Machine-learning estimates, not calculations

formula  theory  remark  work of separation W_sep [J m-2]
α-V3S(101)/bcc Nb(110) junction  ML-r2SCAN+rVV10  -  3.97
CsCl-type HoHg(111)/MAX-phase Ti2AlN(0001) junction  ML-r2SCAN+rVV10  -  3.16
Al(001) on SnO2-ended BaSnO3(001) (cubic perovskite structure)  ML-r2SCAN+rVV10  this method failed a lab check: a work of adhesion's change between two substrates  1.95
Pm-3m NiAl(110) on Cmcm SrSn(001)  ML-r2SCAN+rVV10  -  1.42
cubic KBr(100)/trirutile MgSb2O6(100) junction  ML-r2SCAN+rVV10  -  0.44
orthorhombic Nb2C(011)/chalcopyrite MgGeP2(001) junction  ML-r2SCAN+rVV10  this method failed a lab check: work of separation  2.61
Fm-3m Pt(111) on P-3m1 PtSe2(0001)  ML-r2SCAN+rVV10  -  1.62
hexagonal Co(0001)/hexagonal LaZn5(10-10) junction  ML-r2SCAN+rVV10  -  3.06